C9H15CoBrO7P2 [Cc] was studied in ML-r2SCAN+rVV10, where its bulk over shear modulus equals 2.12.
Within ML-DFT-r2SCAN, Sc4PdRh3 [P4/mmm, tetragonal] is found to have a bulk over shear modulus of 3.17.
Within ML-DFT-r2SCAN, Be3AlGa2P3N6 [Pna21, orthorhombic] is found to have a bulk over shear modulus of 1.39.
Within ML-DFT-r2SCAN, Ti4AgGa5 [P1, triclinic] is found to have a bulk over shear modulus of 1.91.
Within ML-r2SCAN+rVV10, C8H16N2O6Cu [P21/c, monoclinic] is found to have a bulk over shear modulus of 2.16.
BaCuScSe3 [P21/m, monoclinic] was studied in ML-r2SCAN+rVV10, where its bulk over shear modulus equals 1.80.
Within ML-DFT-r2SCAN, Mn3Rh4Sb [Fmmm, orthorhombic] is found to have a bulk over shear modulus of 2.16.
Sr3Y2P4 [Pmc21, orthorhombic] was studied in ML-DFT-r2SCAN, where its bulk over shear modulus equals 1.63.
Within ML-DFT-r2SCAN, iron dicarbide [P-6m2, hexagonal] is found to have a bulk over shear modulus of 1.42.
Ba3Al4Cr2O12 [C2/m, monoclinic] was studied in ML-r2SCAN+U, where its bulk over shear modulus equals 2.00.
Within ML-r2SCAN+U, Mn4OF6 [C2/c] is found to have a bulk over shear modulus of 3.04.
Y4Al49Zn7In4 [R3, rhombohedral] was studied in ML-DFT-r2SCAN, where its bulk over shear modulus equals 2.80.
Sr2V3SnO11 [C2/c, monoclinic] was studied in ML-DFT-r2SCAN, where its bulk over shear modulus equals 2.35.
Mn3TiS6 [R3, rhombohedral] was studied in ML-r2SCAN+rVV10, where its bulk over shear modulus equals 2.56.
Within ML-r2SCAN+rVV10, Ba2Sr2Sb2O [P63/mmc, hexagonal] is found to have a bulk over shear modulus of 1.49.
Within ML-DFT-r2SCAN, YMnFeSi2 [I-4m2, tetragonal] is found to have a bulk over shear modulus of 1.41.
Hf3Mg2Mn9InRh [P3, trigonal] was studied in ML-DFT-r2SCAN, where its bulk over shear modulus equals 1.38.
Mg4Al4As2SeO18 [P-1, triclinic] was studied in ML-DFT-r2SCAN, where its bulk over shear modulus equals 1.91.
Within ML-DFT-r2SCAN, ScNiC [P63/mmc] is found to have a bulk over shear modulus of 2.38.
Within ML-DFT-r2SCAN, Te3GaIn4 [P4/mmm] is found to have a bulk over shear modulus of 2.59.
AgZn2MgS4 [I-42m, tetragonal] was studied in ML-DFT-r2SCAN, where its bulk over shear modulus equals 4.29.
ordered RuSn0.5Ge0.5 [P4/mmm, tetragonal] was studied in ML-DFT-r2SCAN, where its bulk over shear modulus equals 3.33.
Within ML-DFT-r2SCAN, Cu4AgZn8 [I4/mmm, tetragonal] is found to have a bulk over shear modulus of 2.09.
ScMnCN [P-3m1, trigonal] was studied in ML-DFT-r2SCAN, where its bulk over shear modulus equals 1.45.
Within ML-DFT-r2SCAN, Sc8FeNb2 [Immm] is found to have a bulk over shear modulus of 2.06.
MgRh2O4 [I41/amd, tetragonal] was studied in ML-r2SCAN+U, where its bulk over shear modulus equals 3.23.
CaSiIrCo2 [P4/nmm] was studied in ML-DFT-r2SCAN, where its bulk over shear modulus equals 2.06.
Lu2MgIr2PtO11 [Pnma, orthorhombic] was studied in ML-DFT-r2SCAN, where its bulk over shear modulus equals 2.03.
Within ML-r2SCAN+rVV10, BiGeSb3 [R-3, rhombohedral] is found to have a bulk over shear modulus of 1.75.
Within ML-DFT-r2SCAN, Al4CrPd3Au [I212121, orthorhombic] is found to have a bulk over shear modulus of 2.51.
Within ML-r2SCAN+rVV10, Sr2YScSe4 [P2/m, monoclinic] is found to have a bulk over shear modulus of 1.63.
Within ML-r2SCAN+rVV10, PmLuSe3 [Cmcm, orthorhombic] is found to have a bulk over shear modulus of 2.13.